Estimates for ideal, clean interfaces

- Pn-3m Ag2O(100) on Fd-3m Si(111): ML-predicted r²SCAN+rVV10 ideal work of separation 3.72 J m⁻²
- film of Hf(10-10) (P6_3/mmc) on ZrGeO4(001) (I4_1/a): ML-predicted r²SCAN+rVV10 (remark: this method failed a lab check: work of separation) ideal work of separation 3.48 J m⁻²
- film of MoS2(0001) (P6_3/mmc) on Y6WO12(11-20) (R-3): ML-predicted r²SCAN+rVV10 ideal work of separation 0.44 J m⁻²
- film of Ca(110) (Fm-3m) on CsCl(110) (Pm-3m): ML-predicted r²SCAN+rVV10 (remark: this method failed a lab check: work of separation) ideal work of separation 0.58 J m⁻²
- P63/mmc PdTe(10-10) on Cmc21 Sr2Nb2O7(010): ML-predicted r²SCAN+rVV10 (remark: this method failed a lab check: work of separation) ideal work of separation 0.28 J m⁻²
- film of TaB2(10-11) (P6/mmm) on CsO(010) (Immm): ML-predicted r²SCAN+rVV10 (remark: this method failed a lab check: work of separation) ideal work of separation 0.79 J m⁻²
- P63/mmc Sm(0001) on Fd-3m ZrMo2(110): ML-predicted r²SCAN+rVV10 ideal work of separation 3.36 J m⁻²
- Cmc21 Bi2SiO5(100) on Fm-3m HgF2(100): ML-predicted r²SCAN+rVV10 ideal work of separation 2.21 J m⁻²
- Pmmn CuTe(001) on P63mc GaN(10-10): ML-predicted r²SCAN+rVV10 (remark: this method failed a lab check: work of separation) ideal work of separation 0.39 J m⁻²
- Fm-3m LiBr(110) on Fm-3m K2Se(111): ML-predicted r²SCAN+rVV10 ideal work of separation 0.19 J m⁻²
- film of CaMg2Bi2(0001) (P-3m1) on CaSnO3(0001) (R-3): ML-predicted r²SCAN+rVV10 ideal work of separation 1 J m⁻²
- film of ScB12(110) (Fm-3m) on HfSi2(010) (Cmcm): ML-predicted r²SCAN+rVV10 ideal work of separation 3.96 J m⁻²
- P21/m In6S7(001) on R-3m RbTbS2(10-14): ML-predicted r²SCAN+rVV10 ideal work of separation 0.7 J m⁻²
- film of BaSrTi2O6(110) (I4mm) [perovskite (100)] on ZnGeP2(100) (I-42d): ML-predicted r²SCAN+rVV10 ideal work of separation 1.14 J m⁻²
- V2C(111) covered by Sr(001): ML-predicted r²SCAN+rVV10 (remark: this method has passed no lab check, and failed one on pairs that react) ideal work of separation 1.83 J m⁻²
- film of NaN3(11-20) (R-3m) on CsCl(110) (Pm-3m): ML-predicted r²SCAN+rVV10 ideal work of separation 0.45 J m⁻²
- film of ZrTe(10-10) (P-6m2) on PtSn2(111) (Fm-3m): ML-predicted r²SCAN+rVV10 ideal work of separation 0.6 J m⁻²
- P63/mmc Os(10-10) on Pna21 ZnSiN2(010): ML-predicted r²SCAN+rVV10 (remark: this method failed a lab check: work of separation) ideal work of separation 2.52 J m⁻²
- film of Ti3InN(100) (Pm-3m) on InGaAs2(100) (P-4m2) [zincblende (110)]: ML-predicted r²SCAN+rVV10 (remark: this method failed a lab check: work of separation) ideal work of separation 2.09 J m⁻²
- P-421c Pd4Se(001) on Fm-3m HoS(100): ML-predicted r²SCAN+rVV10 ideal work of separation 2.74 J m⁻²
- film of CuAl(11-2) (C2/m) on SrH2(011) (Pnma): ML-predicted r²SCAN+rVV10 (remark: this method failed a lab check: work of separation) ideal work of separation 1.64 J m⁻²
- film of Ti2AlC(0001) (P6_3/mmc) on TaSi2(10-10) (P6_422): ML-predicted r²SCAN+rVV10 ideal work of separation 4.09 J m⁻²
- Ni2Si(100) covered by Sc(0001): ML-predicted r²SCAN+rVV10 (remark: this method has passed no lab check, and failed one on pairs that react) ideal work of separation 3.96 J m⁻²
- film of Nb5Se4(110) (I4/m) on IrGe(101) (Pnma): ML-predicted r²SCAN+rVV10 ideal work of separation 1.65 J m⁻²
- film of La(0001) (P6_3/mmc) on Mo3Ge(100) (Pm-3n): ML-predicted r²SCAN+rVV10 ideal work of separation 3.17 J m⁻²
- film of CoGe(100) (C2/m) on TiGa3(101) (I4/mmm): ML-predicted r²SCAN+rVV10 ideal work of separation 3.13 J m⁻²
- film of Ta2C(10-10) (P-3m1) on CaNb2O6(100) (Pbcn): ML-predicted r²SCAN+rVV10 (remark: this method failed a lab check: work of separation) ideal work of separation 1.98 J m⁻²
- film of As(0001) (R-3m) on LaAsTe(001) (Pnma): ML-predicted r²SCAN+rVV10 (remark: this method failed a lab check: work of separation) ideal work of separation 0.47 J m⁻²
- film of Ta3Al2C(110) (P4_132) on Na(110) (Im-3m): ML-predicted r²SCAN+rVV10 ideal work of separation 1.37 J m⁻²
- film of WC(10-10) (P-6m2) on ZnIn2Se4(100) (I-4): ML-predicted r²SCAN+rVV10 (remark: this method failed a lab check: work of separation) ideal work of separation 0.78 J m⁻²
- film of Pd(100) (Fm-3m) on NbN(100) (Fm-3m): ML-predicted r²SCAN+rVV10 ideal work of separation 3.11 J m⁻²
- Pnma CoB(110) on Fm-3m PbS(100): ML-predicted r²SCAN+rVV10 (remark: this method failed a lab check: work of separation) ideal work of separation 1.73 J m⁻²